Estimates for ideal, clean interfaces

Q: What does ML-estimated r2SCAN+rVV10 give for the cubic SnF$_3$(100)/orthorhombic RbO(001) interface?
A: The work of separation is 0.3 J/m2.

Q: What does ML-estimated r2SCAN+rVV10 give for the bcc Li(110)/rhombohedral Zr$_3$O(10$\bar{1}$1) interface?
A: The work of separation is 1.7 J/m2.

Q: What does ML-estimated r2SCAN+rVV10 give for the hexagonal Nb$_5$N$_6$(10$\bar{1}$0)/chalcopyrite CaGeN$_2$(110) interface (remark: this method failed a lab check: work of separation)?
A: The work of separation is 3 J/m2.

Task: estimate the ML-estimated r2SCAN+rVV10 result for the hexagonal Mg(10$\bar{1}$0)/cubic CoAl(110) interface.
Answer: work of separation 2.3 J/m2